Surrogate-model predictions

Fm-3m Cu(100)/F-43m NiMnSb(100); ML-predicted r2SCAN+rVV10; W_sep: 2.76 J/m²
I4/mcm Hf2Ge(211) on Fm-3m Ag(100); ML-predicted r2SCAN+rVV10; W_sep: 2.46 J/m²
Cmcm CrB(111)/R-3m CuAlO2(01-12); ML-predicted r2SCAN+rVV10 (remark: this method failed a lab check: work of separation); W_sep: 1.51 J/m²
P-3m1 MgBe2N2(0001)/P6_3/mmc MoTe2(0001); ML-predicted r2SCAN+rVV10; W_sep: 0.35 J/m²
Pmmn TaNi3(100)/R-3m PtCoO2(0001); ML-predicted r2SCAN+rVV10; W_sep: 6.19 J/m²
Fd-3m LiGa(100)/Pnma TiB(001); ML-predicted r2SCAN+rVV10; W_sep: 3.07 J/m²
C2/m In2Ge2O7(010)/Fd-3m C(111); ML-predicted r2SCAN+rVV10; W_sep: 1.07 J/m²
Fd-3m ScNi2(110)/P-4m2 AlInAs2(112) [zincblende (110)]; ML-predicted r2SCAN+rVV10 (remark: this method failed a lab check: work of separation); W_sep: 2.68 J/m²
Pm-3m FeCo(110)/Pbcm CaNb2O4(011); ML-predicted r2SCAN+rVV10 (remark: this method failed a lab check: work of separation); W_sep: 1.91 J/m²
I-4 Zr3Te(110)/P-4m2 Ga2AsP(112) [zincblende (110)]; ML-predicted r2SCAN+rVV10 (remark: this method failed a lab check: work of separation); W_sep: 3.38 J/m²
Cmcm ZrSi2(010)/I4/mmm ZrAl3(001); ML-predicted r2SCAN+rVV10; W_sep: 3.01 J/m²
Pm-3m ScAl3(110) on R-3 CaPtF6(01-12); ML-predicted r2SCAN+rVV10 (remark: this method failed a lab check: work of separation); W_sep: 4.47 J/m²